Machine-learning estimates for materials that may not exist (not calculations).

Calculations on calcium on the oxygen site (Ca_O) in monoclinic calcium gallate [P2_1] (in the growth regime where the defect forms most readily) with ML-r2SCAN with HSE06 band edges (remark: further charges may be stable) yield a ΔEf(q = -1) with the Fermi energy at the VBM of 8.45 eV.